Estimates, from a fitted model

Yes — the room-temperature ML-estimated second-order elastic constant C33 of Ca2MgN2 is 181 gigapascals.

Yes — the room-temperature ML-estimated second-order elastic constant C33 of Cl3NiTl is 65 gigapascals.